Machine-learning estimates, not calculations

{"compound": "Th(100) on a Li₂Se(110) substrate", "method": "ML-predicted r2SCAN+rVV10", "remark": "this method failed a lab check: work of separation", "interface separation energy [J/m^2]": 0.85}
{"compound": "Pnma MoGe2(101) on P6/mmm ThNi2(0001)", "method": "ML-predicted r2SCAN+rVV10", "interface separation energy [J/m^2]": 3.9}
{"compound": "Nb₄N₅(100) on a Ca₂GeO₄(101) substrate", "method": "ML-predicted r2SCAN+rVV10", "remark": "this method failed a lab check: work of separation", "interface separation energy [J/m^2]": 1.72}
{"compound": "YSF(0001) on an Ag₂O₃(110) substrate", "method": "ML-predicted r2SCAN+rVV10", "interface separation energy [J/m^2]": 1.47}
{"compound": "HoS(100) on a Bi₂O₂Te(101) substrate", "method": "ML-predicted r2SCAN+rVV10", "remark": "this method failed a lab check: work of separation", "interface separation energy [J/m^2]": 1.29}
{"compound": "Ba₂ZrS₄(001) on an In₂O₃(100) substrate", "method": "ML-predicted r2SCAN+rVV10", "interface separation energy [J/m^2]": 1.41}
{"compound": "Rh(001)/Si-terminated V₃Si(111) stack", "method": "ML-predicted r2SCAN+rVV10", "remark": "this method has passed no lab check, and failed one on pairs that react", "work of interfacial separation per unit area [J/m^2]": 5.69}
{"compound": "P6/mmm YSi2(10-10) on Fm-3m LaP(100)", "method": "ML-predicted r2SCAN+rVV10", "remark": "this method failed a lab check: work of separation", "interface separation energy [J/m^2]": 1.05}
{"compound": "Pd₃Te₂(010) on a Ca₂ZnN₂(001) substrate", "method": "ML-predicted r2SCAN+rVV10", "remark": "this method failed a lab check: work of separation", "interface separation energy [J/m^2]": 1.23}
{"compound": "ScGe₂(021) on a GaP(110) substrate", "method": "ML-predicted r2SCAN+rVV10", "remark": "this method failed a lab check: work of separation", "interface separation energy [J/m^2]": 1.3}
{"compound": "Nb(100) on a BaCl₂(100) substrate", "method": "ML-predicted r2SCAN+rVV10", "remark": "this method failed a lab check: work of separation", "interface separation energy [J/m^2]": 0.82}
{"compound": "Immm V3B4(001) on Fm-3m Co2MnGa(110)", "method": "ML-predicted r2SCAN+rVV10", "interface separation energy [J/m^2]": 4.81}
{"compound": "Ra(110) on a Tc(0001) substrate", "method": "ML-predicted r2SCAN+rVV10", "interface separation energy [J/m^2]": 2.07}
{"compound": "hexagonal BN(0001) on a KLaO₂(0001) substrate", "method": "ML-predicted r2SCAN+rVV10", "interface separation energy [J/m^2]": 0.2}
{"compound": "NbIr₃(110) on a K₂PtS₂(011) substrate", "method": "ML-predicted r2SCAN+rVV10", "remark": "this method failed a lab check: work of separation", "interface separation energy [J/m^2]": 1.35}
{"compound": "TaS₂(0001) on a NbGa₃(001) substrate", "method": "ML-predicted r2SCAN+rVV10", "interface separation energy [J/m^2]": 1.45}